crystal & space group & functional & remark & result \\
\hline
SrCuTa$_4$O$_{12}$ & Amm2 & ML-r²SCAN & - & estimated energy gap 1.25 eV \\
Ba$_3$Ga$_2$Ti$_4$O$_{14}$ & P321 & ML-r²SCAN & without LO-TO splitting & highest Γ-point phonon frequency 821 cm-1 \\